# Values estimated by a neural network for materials that may not exist (not calculations)

When the barium iron tin oxide Ba47FeSn16O16 (#8) is calculated with ML-r²SCAN, the net magnetization is 0.014 T.

When the scandium iridium germanide Sc3Ir4Ge (#166) is calculated with ML-r²SCAN, the ratio of absorption cross-section to particle volume for a small sphere suspended in water at wavelengths of 700 to 1350 nm is 4.64 μm²/μm³.